Machine-learning estimates, not calculations

When Fd-3m HfW2(100) on Im-3m W(110) is calculated with ML-r2SCAN+rVV10, the work of separation is 5.63 J/m².

When AgAlTe2(101)/MgNb2O6(100) is calculated with ML-r2SCAN+rVV10, the work of separation is 0.63 J/m².

When Hf2Si(211)/TaP(001) is calculated with ML-r2SCAN+rVV10, the work of separation is 4.27 J/m².

When NiB(010)/Ti(10-10) is calculated with ML-r2SCAN+rVV10, the work of separation is 4.2 J/m².

When tetragonal PbTiO3(100)/CdBr2(0001) is calculated with ML-r2SCAN+rVV10, the work of separation is 0.33 J/m².

When Pm-3m Sc3InN(110) on R3c BiFeO3(11-20) is calculated with ML-r2SCAN+rVV10 (remark: this method failed a lab check: work of separation), the work of separation is 3.43 J/m².

We ran ML-r2SCAN+rVV10 on P63/mmc Re(10-10) on C2/m Al2O3(100) (remark: this method failed a lab check: work of separation) and found that its work of separation is 1.18 J/m².

We ran ML-r2SCAN+rVV10 on LiTl(110)/Zn(0001) and found that its work of separation is 1.09 J/m².

We ran ML-r2SCAN+rVV10 on ZrRh3(110)/Au(100) and found that its work of separation is 3.58 J/m².

When I-42d CaGeN2(110) on P-3m1 La2O3(01-11) is calculated with ML-r2SCAN+rVV10, the work of separation is 1.31 J/m².

We ran ML-r2SCAN+rVV10 on PdGa(110)/ferroelectric orthorhombic ZrO2(100) (remark: this method failed a lab check: work of separation) and found that its work of separation is 0.98 J/m².

When P6222 NbSi2(0001) on R-3 La4Ti3O12(0001) is calculated with ML-r2SCAN+rVV10 (remark: this method failed a lab check: work of separation), the work of separation is 1.13 J/m².

When P4/mmm TaRu(110) on F-43m CdTe(110) is calculated with ML-r2SCAN+rVV10 (remark: this method failed a lab check: work of separation), the work of separation is 1.79 J/m².

When Cmcm YGe(001) on P63/mmc SrAgP(10-10) is calculated with ML-r2SCAN+rVV10 (remark: this method failed a lab check: work of separation), the work of separation is 1.15 J/m².

We ran ML-r2SCAN+rVV10 on TiN(001) in contact with rutile-structured IrO2(100) (remark: this method has passed no lab check, and failed one on pairs that react) and found that its work of separation is 2.75 J/m².

We ran ML-r2SCAN+rVV10 on Sr2Ru3O10(100)/ScS(100) and found that its work of separation is 3.35 J/m².

We ran ML-r2SCAN+rVV10 on Ni(111)/RbDyO2(10-14) (remark: this method failed a lab check: work of separation) and found that its work of separation is 1.07 J/m².

When Al3Sc(111) in contact with YB-ended aluminium diboride-structured YB2(11−21) is calculated with ML-r2SCAN+rVV10 (remark: this method has passed no lab check, and failed one on pairs that react), the work of separation is 2.52 J/m².

When Ir(001) in contact with tugarinovite-structured MoO2(100) is calculated with ML-r2SCAN+rVV10 (remark: this method has passed no lab check, and failed one on pairs that react), the work of separation is 2.27 J/m².

When ScAs(100)/KErS2(10-11) is calculated with ML-r2SCAN+rVV10 (remark: this method failed a lab check: work of separation), the work of separation is 0.48 J/m².

We ran ML-r2SCAN+rVV10 on P21/m HfTe3(001) on I-43d Y2C3(110) and found that its work of separation is 1.77 J/m².

When KPrS2(0001)/KAuO2(011) is calculated with ML-r2SCAN+rVV10, the work of separation is 0.37 J/m².

We ran ML-r2SCAN+rVV10 on Fm-3m KI(100) on R-3m BaGeF6(01-12) and found that its work of separation is 0.33 J/m².

We ran ML-r2SCAN+rVV10 on Pnma NiSi(001) on I4/mcm Ir3Si(001) and found that its work of separation is 4.44 J/m².